Output of a DFT surrogate for real and hypothetical materials (not first-principles results):

With ML-r2SCAN+U+rVV10, we obtain for Tl₄HgBr₇ (C2/m, no. 12) a m_e* of 2.19 m_e.
With ML-DFT (r2SCAN), we obtain for Ir and Mo on each other's sites in MoIr3 (Pm-3m) (charge: 0) an E_f (close antisite pair) of 1.52 eV.
Calculations on the (10-10) surface plane of CaPt₃Ga₂ (P6/mmm, no. 191) with ML-DFT (r2SCAN) yield a work function φ of 3.41 eV.
With ML-DFT (r2SCAN), we obtain for PdSn in contact with AlP(001) a specific interfacial energy of 1.03 J m⁻².
With ML-HSE06, on the structure from r2SCANh, we obtain for HgZn3Si4P8 (P-4) an optical dielectric constant ε_∞ calculated with HSE06 of 9.4.
Calculations on Pd₂Si in contact with AlGaAs₂(110) with ML-DFT (r2SCAN) yield a specific interfacial energy of 0.98 J m⁻².
Calculations on CuPd(110) deposited on NiSi₂(111) with ML-r2SCAN+rVV10 (remark: this method failed a lab check) yield a work of separation of 3.34 J m⁻².
With ML-DFT (r2SCAN), we obtain for the (211) surface plane of Cu₃Pd (Pm-3n, no. 223) a surface energy γ of 1.69 J m⁻².
Calculations on the (001) surface plane of Ti₇Rh₁₀Y₃ (Cm, no. 8) with ML-RPBE yield a CO adsorption energy using the revised PBE functional of Hammer, Hansen and Nørskov of -1.54 eV.
Calculations on IrSeTi2 (P21) with ML-DFT (r2SCAN) yield an elastic shear modulus of 61 GPa.
Calculations on the point defect Hᵢ in NaMgScTeSe₂ (R3m, no. 160) with an ML model of the study of a defect (r2SCAN+rVV10, against HSE06's band edges) (remark: further charges may be stable) yield a ΔH_f of the defect at E_F = E_VBM + E_g/2 in its most favorable growth limit of 1.60 eV.
With ML-DFT (r2SCAN), we obtain for the (100) surface plane of TiVC₂ (P4/mmm, no. 123) a surface energy γ of 2.20 J m⁻².